Machine-learning estimates, not calculations

According to ML-predicted HSE, an arsenic substitutional on gallium paired with a lithium substitutional on zinc (As(Ga)–Li(Zn)) in GaInO4Zn (P2/m) (chemically ordered alloy) has a binding energy Eb (positive means attraction) for As(Ga)^2+ + Li(Zn)^- -> (As(Ga)–Li(Zn))^+ of 0.85 eV.

According to estimated HSE, a tin substitutional on gallium paired with interstitial manganese (Sn(Ga)–Mn(i)) in GaN has a binding energy Eb (positive means attraction) for Sn(Ga)^+ + Mn(i)^3+ -> (Sn(Ga)–Mn(i))^4+ of -1.74 eV.

According to estimated HSE, a molybdenum substitutional on hafnium paired with an oxygen interstitial (Mo(Hf)–O(i)) in ferroelectric orthorhombic HfO2 has a binding energy Eb (positive means attraction) for Mo(Hf)^4- + O(i)^2- -> (Mo(Hf)–O(i))^6- of -0.18 eV.

At the ML-estimated HSE level, a silver substitutional on silicon paired with interstitial nitrogen (Ag(Si)–N(i)) in 4H-CSi (P63mc) shows a binding energy Eb (positive means attraction) for Fermi energy at the conduction band edge of -0.53 eV.

According to estimated HSE, an oxygen substitutional on sulfur paired with interstitial lithium (O(S)–Li(i)) in zinc-blende SZn (remark: shallow levels aren't counted) has a transition level ε(+/-) measured from the VBM of 3.09 eV.

At the ML-HSE level, O on N's site next to Zr on Al's site in wurtzite AlN (P63mc) shows a binding energy Eb (positive means attraction) for O(N)^+ + Zr(Al)^0 -> (O(N)–Zr(Al))^+ of 0.37 eV.

According to surrogate r²SCAN, Be(i) diffusion in SeZn (neutral) has a migration barrier of 0.73 eV.

According to ML-HSE, an arsenic substitutional on silicon paired with a zinc substitutional on germanium (As(Si)–Zn(Ge)) in zinc-blende Si0.5Ge0.5 (chemically ordered alloy) has a binding energy Eb (positive means attraction) for Fermi energy at mid-gap of 1.03 eV.